Please note that all values here are machine-learned estimates of the indicated method's results, not actual calculations or measurements. Some random noise has been added.

What does ML-estimated HSE06 hybrid DFT give for the neutral-interstitial binding energy of interstitial zinc bound to a vacancy with four C on neighbouring lattice sites in diamond-cubic Ge (Fd-3m)? 4.40 eV.
Going by ML-estimated r2SCAN+rVV10, the separation energy per unit area (after relaxation, impurity kept on the side that minimizes the energy) for an interface holding fluorine at 1/4 monolayer coverage between W(110) and Al$_2$SiO$_5$(001) (remark: this method failed a lab check: a work of adhesion's change between two substrates) should be 1.6 J m⁻².
As for the zinc-on-Si substitution at the buried interface of NbIr-covered Si(100) (remark: an idealized interface), the dopant segregation energy with ML-estimated r2SCAN meta-GGA comes out at -2.79 eV.
The short answer is that the ML-estimated r2SCAN meta-GGA segregation energy (energy change on moving the dopant from inside the semiconductor to its most stable interface site) for bismuth occupying one Si site placed at the ErSb-on-Si(110) interface (remark: an idealized interface) is about -1.5 eV.
The table lists the ML-estimated HSE06 hybrid DFT cumulative binding energy for the vacancy-centred SbIn2V cluster in α-germanium (remark: all defects neutral) as 3.27 eV.
For a system consisting of the Ta(110)/NaCl(001) interface with a sheet density of 5.8e14 chromium atoms per cm² (remark: this method failed a lab check: a work of adhesion's change between two substrates), the ML-estimated r2SCAN+rVV10 relaxed separation work is about 0.75 J m⁻².
Going by ML-estimated r2SCAN meta-GGA, the bulk-to-interface transfer energy (dopant energy at the best interface site minus that in the semiconductor) for aluminum on the Si sublattice located at the Si(110)/GdSi$_2$ boundary (remark: an idealized interface) should be -1.0 eV.
In ML-estimated HSE06 hybrid DFT, the complex binding energy for neutral pair from neutral constituents (positive if bound) associated with a vacancy of Al next to vanadium on Al's site in wurtzite AlN (P63mc) is 5.06 eV.
The entry for C-site Se neighboring a Mn interstitial defect (Se_C–Mn_i) in 3C-silicon carbide records the ML-estimated HSE06 hybrid DFT binding energy for neutral pair from neutral constituents (isolated defects minus complex) as about 0.78 eV.
Turning to bismuth occupying one Si site at the interface between PdCu$_3$ (relaxed from COD 5910109) and Si(111) (remark: an idealized interface), the ML-estimated r2SCAN meta-GGA segregation energy per dopant atom amounts to about -1.77 eV.
The ML-estimated HSE06 hybrid DFT data give the vacancy-dopant cluster binding energy (amount by which the neutral cluster lies below all its isolated neutral parts) for a vacancy decorated with one Ge and two Te on adjacent substitutional sites in diamond cubic Si (Fd-3m) as 6.17 eV.
For the work of separation (relaxed, with the impurity staying on whichever surface gives the lower energy) for an interface holding 1.1e15 atoms/cm² of nitrogen between Sb(0001) and TiSi(210) (remark: this method has passed no lab check, and failed one on pairs that react), the ML-estimated r2SCAN+rVV10 value is 0.6 J m⁻².
The table lists the ML-estimated r2SCAN meta-GGA relaxed separation work for Ta$_2$C(01-12) coated with Ru(0001), with 7.7 atoms of phosphorus per square nanometre at the boundary (remark: not checked against measurements) as about 3.05 J m⁻².
For reference, the ML-estimated HSE06 hybrid DFT E_bind (positive means attraction) for neutral pair from neutral constituents for a substitutional Se impurity at the Ge site neighboring vanadium at an interstitial site in zinc blende GeSi (ordered alloy structure) is 0.8 eV.
For the separation energy per unit area (after relaxation, impurity kept on the side that minimizes the energy) for Cu(111) on HfN(001) with an amount of zirconium equivalent to 0.22 ML trapped beneath the film (remark: this method has passed no lab check, and failed one on pairs that react), the ML-estimated r2SCAN+rVV10 value is 3.6 J m⁻².
